Estimated by a model fitted to DFT

P42/nmc ZrO2(001) on Fd-3m Ca2Ta2O7(100)
functional: estimated r2SCAN+rVV10
work of separation W_sep: 1.61 J/m2

ScTaO₄(010) on a ScNbO₄(110) substrate
functional: estimated r2SCAN+rVV10
work of separation W_sep: 1.17 J/m2

Ca(001) on OsO2(101) (rutile structure)
functional: estimated r2SCAN+rVV10
remark: this method has passed no lab check, and failed one on pairs that react
work of separation W_sep: 2.95 J/m2

Mo₅Si₃(101) on a Cu₃Sn(100) substrate
functional: estimated r2SCAN+rVV10
work of separation W_sep: 3.06 J/m2

Cu₃TaS₄(100) on a Pr₂O₂S(011̄1) substrate
functional: estimated r2SCAN+rVV10
work of separation W_sep: 0.88 J/m2

Fm-3m Ca(111) on P-3m1 NiTe2(0001)
functional: estimated r2SCAN+rVV10
work of separation W_sep: 2.13 J/m2

P4/mmm CoPt(100) on P4/mmm SrNb4O6(001)
functional: estimated r2SCAN+rVV10
work of separation W_sep: 1.83 J/m2

Cd(0001)/HfSiO₄(101) (zircon structure)
functional: estimated r2SCAN+rVV10
remark: this method failed a lab check: a work of adhesion's change between two substrates
work of separation W_sep: 0.82 J/m2

Os(0001)/MgTiO₃(101̄4) (ilmenite structure)
functional: estimated r2SCAN+rVV10
remark: this method failed a lab check: a work of adhesion's change between two substrates
work of separation W_sep: 1.39 J/m2

FeRh(100) on a Sn(101) substrate
functional: estimated r2SCAN+rVV10
work of separation W_sep: 2.82 J/m2

NiSi(011) on a Mo(100) substrate
functional: estimated r2SCAN+rVV10
work of separation W_sep: 4.54 J/m2

F-43m ScAuSn(100) on P63/mmc WS2(0001)
functional: estimated r2SCAN+rVV10
work of separation W_sep: 0.5 J/m2